orthorhombic ZnScKTe3 (Cmcm, no. 63) by ML-r2SCAN+rVV10 → F_vib(600 K) -217 meV/atom